Estimated by a model fitted to DFT

Formula  Functional  Remark  W_sep [J m⁻²]
Fm-3m Rb2TeCl6 (111)/P63/mmc MnTe (0001) junction  estimated r2SCAN+rVV10  -  0.2
I41md TaAs (001)/Pbca HfO2 (010) junction  estimated r2SCAN+rVV10  this method failed a lab check: work of separation  2.81
Pmmn TaNi3(010) on P63/mmc MnBi(10-10)  estimated r2SCAN+rVV10  -  2.94
C2/m Al2O3 (100)/Pca21 CoAsS (100) junction  estimated r2SCAN+rVV10  -  0.45
TiAl(101) on LaGaO3(010) (orthorhombic perovskite structure)  estimated r2SCAN+rVV10  this method failed a lab check: a work of adhesion's change between two substrates  2.86
F-43m YNiSb (110)/I4/m Ga2Te5 (101) junction  estimated r2SCAN+rVV10  -  1.41
Pd (001)/ZnWO4 (010)  estimated r2SCAN+rVV10  this method failed a lab check: a work of adhesion's change between two substrates  0.96
Pm-3m YZn (100)/Pnma BeAl2O4 (100) junction  estimated r2SCAN+rVV10  this method failed a lab check: work of separation  2.23
Fm-3m Rh(100) on F-43m InP(111)B  estimated r2SCAN+rVV10  this method failed a lab check: work of separation  3.94
I4/mmm Y2BiO2 (103)/Pm-3m AuZn (110) junction  estimated r2SCAN+rVV10  -  1.33
Fm-3m PtSn2 (111)/F-43m ZnSe (111)B junction  estimated r2SCAN+rVV10  this method failed a lab check: work of separation  0.89
R-3m RbLuO2 (10-14)/I4/mcm KInTe2 (100) junction  estimated r2SCAN+rVV10  -  0.32